Surrogate-model predictions

zircon, ZrSiO4, Mg at a site normally held by Zr in the first coordination shell of a single Si atom replacing Zr
functional: ML-estimated HSE06
binding energy for E_F pinned at mid-gap: 0.29 eV

cubic CdTe, complex of a Br_Te substitution and carbon substituting for tellurium
functional: estimated HSE06
complex binding energy for total charge -1: 0.63 eV

alpha-Al2O3 [R-3c], Mg_Al substitution next to a Na atom occupying an Al site
functional: ML-predicted HSE06
binding energy associated with Mg_Al(-1) + Na_Al(-1) → Mg_Al–Na_Al(-2): -0.05 eV

ZB InP, 1NN complex of Ga on the P sublattice with a single Mg atom replacing In
functional: ML-estimated HSE06
binding energy (positive if they attract) (Ga_P(+1) + Mg_In(-1) → Ga_P–Mg_In(0)): 0.68 eV

zinc-blende SiGe, B replacing a Ge atom paired with W in place of one Ge atom, an ordered alloy
functional: surrogate HSE06
binding energy with pair and constituents neutral: 1.04 eV

monoclinic HfO2, complex of Sr in place of one Hf atom and a Ni_i interstitial
functional: ML-predicted HSE06
binding energy (positive if they attract) (Sr_Hf(-2) + Ni_i(0) → Sr_Hf–Ni_i(-2)): 0.45 eV

monoclinic ZrO2, Ga on Zr's site next to interstitial C
functional: estimated HSE06
binding energy of the -3 complex: 0.3 eV

silicon, one F atom in an interstitial position immediately neighbouring one H atom in an interstitial position
functional: ML-predicted HSE06
complex binding energy, F_i(+1) + H_i(-1) → F_i–H_i(0): 1.57 eV

C [Fd-3m], first-neighbour pair formed by substitutional Si on the C site and I substituting for C
functional: ML-HSE06
defect-pair binding energy for I_C(+1) + Si_C(0) → I_C–Si_C(+1): -0.37 eV

4H-SiC [P63mc], B_C-Mg_Si complex
functional: ML-predicted HSE06
reaction energy gain for B_C(-1) + Mg_Si(-1) → B_C–Mg_Si(-2): 0.07 eV

2H-MoS2, C interstitial and substitutional La on the Mo site side by side
functional: estimated HSE06
complex binding energy with E_F at the conduction band's bottom: 0.49 eV

cubic In2O3, nearest-neighbor pair of F replacing an O atom and substitutional C on the In sublattice
functional: ML-HSE06
neutral-state association energy: 0.7 eV

cubic ZnSe, complex of Sn at a Zn site and a H_i interstitial
functional: ML-HSE06
binding energy associated with Sn_Zn(0) + H_i(+1) → Sn_Zn–H_i(+1): 1.29 eV

wurtzite GaN [P63mc], La_Ga substitution next to a Cr atom at an interstitial site
functional: ML-estimated HSE06
defect-pair binding energy for La_Ga(0) + Cr_i(0) → La_Ga–Cr_i(0): 0.35 eV

beta-Ga2O3, Al occupying one Ga site next to the N_O substitutional defect
functional: ML-estimated HSE06
binding energy at E_F = mid-gap: -0.21 eV

wurtzite ZnO [P63mc], Ga on Zn's site next to interstitial Be
functional: estimated HSE06
neutral binding energy: -0.72 eV

crystalline InGaZnO4, with Ga and Zn ordered in rows, nearest-neighbor pair of a H interstitial and Nb replacing a Zn atom
functional: ML-estimated HSE06
binding energy of the pair in charge state +3: -0.49 eV

zinc-blende GaAs, Ba at a site normally held by Ga as a nearest neighbour of Mo substituting for Ga
functional: ML-HSE06
binding energy (positive if they attract) (Ba_Ga(0) + Mo_Ga(+1) → Ba_Ga–Mo_Ga(+1)): 0.56 eV

c-BN, interstitial Be immediately neighbouring W substituting for B
functional: ML-HSE06
defect-pair binding energy for W_B(+3) + Be_i(+2) → W_B–Be_i(+5): -2.88 eV

wurtzite AlN [P63mc], N vacancy paired with a missing N atom
functional: surrogate HSE06
fixed-charge binding energy (q = +2): -0.35 eV

quartz (SiO2) [P3221], complex of Si in place of one O atom and a F_i interstitial
functional: surrogate HSE06
binding energy (Fermi level at the valence band's top): 4.22 eV

cuprite (Cu2O), substitutional P on the Cu site adjacent to Na at a site normally held by Cu
functional: surrogate HSE06
binding energy (positive if they attract) (Na_Cu(0) + P_Cu(0) → Na_Cu–P_Cu(0)): 0.34 eV

Si2N2O [Cmc21], complex of Si at a site normally held by O and the Cd-on-Si substitution at nearest-neighbour separation
functional: ML-HSE06
pair binding energy at total charge -2: 0.62 eV

rutile GeO2, Zn_Ge-Mn_i pair
functional: surrogate HSE06
charge-conserving binding energy for Zn_Ge(0) + Mn_i(+3) → Zn_Ge–Mn_i(+3): 2.58 eV

fluorite CeO2, Re on Ce's site next to interstitial Ni
functional: estimated HSE06
fixed-charge binding energy (q = -1): 1.21 eV

rutile TiO2, Ge at a site normally held by Ti paired with Nb on the Ti sublattice at nearest-neighbour distance
functional: ML-predicted HSE06
binding energy (positive if they attract) (Ge_Ti(0) + Nb_Ti(0) → Ge_Ti–Nb_Ti(0)): -0.05 eV

zinc-blende ZnTe, single P atom replacing Te in the first coordination shell of a single Be interstitial
functional: ML-predicted HSE06
binding energy (attraction positive) for P_Te(-1) + Be_i(0) → P_Te–Be_i(-1): 0.4 eV

bixbyite Y2O3, complex of Mn occupying one Y site and one Se atom in place of a host O atom at nearest-neighbour separation
functional: ML-HSE06
complex binding energy, Mn_Y(+1) + Se_O(0) → Mn_Y–Se_O(+1): 1.26 eV

zinc-blende BAs, N in place of one As atom next to a Si_As substitution
functional: estimated HSE06
defect-pair binding energy for N_As(0) + Si_As(-1) → N_As–Si_As(-1): 0.12 eV

Hf0.5Zr0.5O2 in hafnia's polar orthorhombic form, with Hf and Zr in alternate (001) planes, substitutional Cu on the Zr sublattice beside B on the Zr site
functional: ML-estimated HSE06
binding energy of the 0 complex: 1.32 eV